{"formula": "Sr2CaO3", "sg": "P-3m1", "xc": "ML-r²SCAN shifted to the HSE06 gap", "Δn (long-wavelength limit)": 0.0026}
{"formula": "BaAgTe₂ (barium silver telluride)", "sg": "P2₁/c", "xc": "ML-r²SCAN shifted to the HSE06 gap", "Δn (long-wavelength limit)": 0.67}